Predictions of a model fitted to DFT for known or invented materials (not calculations).

We ran ML-DFT (r2SCAN) on a (120)-oriented InZn2SbN4 surface (Pmn2_1) and found that its ionization potential is 5.39 eV.
When a (0001)-oriented surface of rhodium sulfate (Rh2(SO4)3) (R-3) is calculated with ML-DFT (r2SCAN), the ionization potential is 7.29 eV.